Estimates for ideal, clean interfaces

formula	theory	remark	work of separation [J/m²]
hexagonal lithium arsenide (0001)/cubic gallium antimonide (111)A	ML-r2SCAN+rVV10	-	1.1
tetragonal tungsten disilicide (101)/orthorhombic calcium sulfate (100)	ML-r2SCAN+rVV10	this method failed a lab check: work of separation	0.4
P-62m TaN(10-10) on F-43m LiZnP(110)	ML-r2SCAN+rVV10	this method failed a lab check: work of separation	1.9
I4/mmm In(101) on C2/m NbAs2(001)	ML-r2SCAN+rVV10	-	2